All values below are estimates from a machine-learned model of what the named method would give, not calculations or measurements. Some random noise has been added.

The pair binding strength (energy by which the neutral pair lies below its separate neutral constituents) obtained with estimated HSE06 for one Ru atom in an interstitial position as a nearest neighbour of an interstitial S atom in Ge (Fd-3m) is 1.2 eV.
Here the binding energy (separated minus paired, all defects neutral) for interstitial B and the Cd_Si substitutional defect in adjacent positions in the SiGe (F-43m) lattice is given by estimated HSE06 as about 0.89 eV.
This section concerns the first-neighbour pair formed by interstitial O and the C_i defect in SiGe, ordered as zinc blende (the real alloy is random), whose neutral-pair binding energy (positive when the pair is more stable than its separate neutral parts) in estimated HSE06 is 0.5 eV.
For a single Ag atom replacing Ge next to the W_Si substitutional defect in SiGe (F-43m), the pair binding strength (energy by which the neutral pair lies below its separate neutral constituents) at the estimated HSE06 level of theory is 1.0 eV.
Note that the estimated HSE06 pair binding energy for C at an interstitial site and substitutional Mg on the Ge site on neighbouring sites in SiGe, ordered as zinc blende (the real alloy is random) (remark: all defects neutral) is 2.4 eV.
In estimated HSE06, the pair binding strength (energy by which the neutral pair lies below its separate neutral constituents) associated with a single Ti interstitial as a nearest neighbour of the Co-on-Ge substitution in Ge is 2.58 eV.
Checked the estimated HSE06 defect-pair binding energy for a single Br atom replacing Ge with Nb substituting for Ge as its nearest neighbour in Ge (Fd-3m) (remark: all defects neutral) and got 1.9 eV.
In this work, the pairwise binding energy for Br at a site normally held by Si directly beside substitutional W on the Ge site in SiGe (F-43m) (remark: all defects neutral) at the estimated HSE06 level is 1.5 eV.
For the neutral-pair binding energy of Cl on a host lattice site adjacent to substitutional La on the Si site in silicon, estimated HSE06 yields 3.58 eV.
Result for a vacant site bordered by two N and one Se in substitutional positions in Ge (Fd-3m), estimated HSE06 level, total complex binding energy (summed formation energies of the neutral constituents minus that of the neutral cluster): 5.87 eV.
System: a defect pair in SiGe (F-43m) with Zn on the Si sublattice next to the C-on-Si substitution; functional: estimated HSE06; pair binding strength (energy by which the neutral pair lies below its separate neutral constituents): 0.0 eV.
In estimated HSE06, the neutral-state binding energy associated with In at a site normally held by Si paired with a single Au atom replacing Si at nearest-neighbour distance in SiGe, ordered as zinc blende (the real alloy is random) is about 0.5 eV.
Estimated HSE06 predicts the binding energy (cost of moving the two defects far apart, all species neutral) for a single Be atom replacing Ge as a nearest neighbour of the vanadium-on-Ge substitution in SiGe to be 0.9 eV.
With estimated HSE06, the binding energy (energy released when two neutral defects form a neutral pair) for a complex of F substituting for Si and an interstitial Pt atom at nearest-neighbour separation in SiGe, ordered as zinc blende (the real alloy is random) is 2.5 eV.
We consider one Li atom in an interstitial position held at a monovacancy with four B substituted in its first shell in germanium (remark: all defects neutral), for which the estimated HSE06 interstitial trapping energy is about 2.0 eV.
Modelling the H_i defect held at a monovacancy with two Te substituted in its first shell in Si (Fd-3m) with estimated HSE06, one finds that the neutral-interstitial binding energy is about 2.6 eV.
